Formula, Symmetry, Theory, Remark, Result
YPd4Au7, P-1, ML-DFT (r2SCAN), -, vib. free energy (1000 K) -517 meV/atom
Ni2Si(210) with a CuPd(110) overlayer, -, ML-r2SCAN+rVV10, this method failed a lab check, Wad (capped at 2γ_metal) 3.66 J/m2